Values estimated by a neural network:

We ran ML-r2SCAN on cubic Al$_2$In$_2$Ga$_7$As$_{11}$ in F$\bar{4}$3m, #216 and found that its α$_V$/3 at 300 K is 6.1 ×10⁻⁶ K⁻¹.
When BaPdZnAl in P4mm is calculated with ML-r2SCAN, quasi-harmonic to first order, the mean linear thermal expansion coefficient at 300 K from r2SCAN is 16.6 ×10⁻⁶ K⁻¹.
We ran ML-r2SCAN, quasi-harmonic to first order on hexagonal Ta$_2$VMn$_3$ in P6$_3$/mmc, #194 and found that its mean linear thermal expansion coefficient at 300 K from r2SCAN is 7.6 ×10⁻⁶ K⁻¹.
We ran ML-r2SCAN on tetragonal Mg$_3$Pt$_5$B$_2$ in P4/mbm, #127 and found that its α$_V$/3 at 300 K is 10.8 ×10⁻⁶ K⁻¹.